Surrogate-model predictions for real and hypothetical materials (not simulated directly)

Compound, Symmetry, System, Method, Remark, Result
orthorhombic In2RhS4, Imma, -, ML-r²SCAN, -, Drude plasma frequency 2.2 eV
orthorhombic MgCd3Te4, Amm2, "Al_Mg, in the growth regime where the defect forms most readily", ML-r²SCAN+rVV10 with HSE06 band edges, further charges may be stable, formation energy with the Fermi level at midgap -0.1 eV
orthorhombic ScZn13, Pna21, -, ML-r²SCAN, -, estimated band gap Eg 0.0 eV
a-Ti0.85Mg0.15O0.74N0.74, -, -, ML-r²SCAN+rVV10, a learned potential made the glass, ρ 4.0 g/cc
monoclinic Cd4Sn2BiAuO11, C2/c, -, ML-HSE06, -, electronic part of the relative permittivity (εel) 4.8
Al2AsS4, P4/nnc, "As migration by the interstitial mechanism, charge: 1, path: the easiest", ML-HSE06 on a learned potential's paths, -, migration energy barrier 0.6 eV
rhombohedral Ti4Ni3, R-3, -, ML-r²SCAN, -, estimated band gap Eg 0.0 eV
In0.6875Ga0.3125As0.75P0.25/GaAs1−xPx (x = 0.375) on In0.6875Ga0.3125P(001), -, -, ML-HSE06 + SOC, this method failed a lab check, conduction band offset ΔEc (positive if lower in In0.6875Ga0.3125As0.75P0.25) 0.5 eV